Estimates for ideal, clean interfaces

| compound | method | work of separation (WoS) [J m-2] |
|---|---|---|
| film of Ti₅Al₂C₃(0001) on Ga(111) | ML-predicted r2SCAN+rVV10 | 3.5 |